Machine-learning estimates, not calculations

crystal & system & functional & result \\
\hline
4H-SiC & I on C's site next to Te on Si's site & ML-HSE06 & binding energy of the pair in charge state +1 1.03 eV \\
polar orthorhombic HfO2 & P_O substitution paired with Ta substituting for Hf & estimated HSE06 & binding energy (attraction positive) for P_O(+1) + Ta_Hf(+1) → P_O–Ta_Hf(+2) 0.32 eV \\